Calculated results with some random noise added

Calculations on the Be_Ga-Li_Ga pair in wurtzite GaN with approximate HSE06 (remark: the host may rearrange around Be_Ga–Li_Ga(+1); the host may rearrange around Be_Ga–Li_Ga(0)) yield a +1/0 charge-state transition energy above the VBM of 0.44 eV. With approximate HSE06, we obtain for S on C's site next to S on C's site in 4H-SiC a thermodynamic +3/+2 level above the valence band of 2.19 eV. Calculations on N on O's site next to Sr on Hf's site in monoclinic HfO2 [P21/c] with approximate HSE06 (remark: the host may rearrange around N_O–Sr_Hf(+4); N_O–Sr_Hf(+4) may not be converged) yield a location of ε(+4/+3) above the valence band edge of 0.01 eV.